Surrogate-model predictions

We ran ML-r²SCAN+rVV10 on the Bi2Te2S (0001)/SrZn2P2 (0001) interface and found that its work per unit area to separate the interface into two free surfaces is 0.5 J m-2. When the BaS3 (100)/GeS (100) interface is calculated with ML-r²SCAN+rVV10, the work per unit area to separate the interface into two free surfaces is 0.3 J m-2. We ran ML-r²SCAN+rVV10 on the HfS2 (0001)/ThO2 (111) interface and found that its work per unit area to separate the interface into two free surfaces is 0.4 J m-2. When Pnma FeB(001) on P42/mnm Ti2N(210) is calculated with ML-r²SCAN+rVV10, the work per unit area to separate the interface into two free surfaces is 4.6 J m-2. When the Cu3Au (111)/WB2 (0001) interface is calculated with ML-r²SCAN+rVV10, the work per unit area to separate the interface into two free surfaces is 4 J m-2. We ran ML-r²SCAN+rVV10 on the LuS (100)/SrWO4 (001) interface (remark: this method failed a lab check: work of separation) and found that its work per unit area to separate the interface into two free surfaces is 1.4 J m-2. We ran ML-r²SCAN+rVV10 on the TaSi2 (0001)/PtS2 (0001) interface (remark: this method failed a lab check: work of separation) and found that its work per unit area to separate the interface into two free surfaces is 1.1 J m-2. We ran ML-r²SCAN+rVV10 on the Ag3PS4 (010)/YOF (0001) interface and found that its work per unit area to separate the interface into two free surfaces is 0.4 J m-2. When P63/mmc Be(10-10) on P4/nmm ZrS(001) is calculated with ML-r²SCAN+rVV10, the work per unit area to separate the interface into two free surfaces is 1.8 J m-2. We ran ML-r²SCAN+rVV10 on I4/m Hf5Te4(110) on P-3m1 Ag2BaS2(0001) (remark: this method failed a lab check: work of separation) and found that its work per unit area to separate the interface into two free surfaces is 0.8 J m-2. We ran ML-r²SCAN+rVV10 on the InSe (0001) (P63/mmc)/RbBr (100) interface and found that its work per unit area to separate the interface into two free surfaces is 0.2 J m-2. We ran ML-r²SCAN+rVV10 on Fddd TiSi2(010) on Pm-3m HoRh(111) and found that its work per unit area to separate the interface into two free surfaces is 4 J m-2.